Machine-learning estimates, not calculations

{"formula": "wurtzite ZnO", "sg": "P63mc", "case": "complex of a single Cd atom replacing Zn and the Ca-on-Zn substitution at nearest-neighbour separation", "xc": "ML-HSE06", "binding energy (positive if they attract) (Ca_Zn(0) + Cd_Zn(+1) → Ca_Zn–Cd_Zn(+1)) [eV]": 0.05}
{"formula": "wurtzite AlN", "case": "Na at an Al site next to a H interstitial", "xc": "ML-estimated HSE06", "remark": "shallow levels aren't counted", "ε(-1/-3) referenced to the valence band edge [eV]": 4.81}
{"formula": "zinc-blende GaAs", "case": "Mg_Ga substitution beside a Cd_Ga substitution", "xc": "ML-predicted HSE06", "binding energy evaluated at the valence band's top [eV]": 0.01}
{"formula": "rock-salt MgO", "case": "substitutional Y on the Mg site directly beside the C_O substitutional defect", "xc": "ML-HSE06", "remark": "shallow levels aren't counted", "+7/+5 thermodynamic level (from VBM) [eV]": 0.39}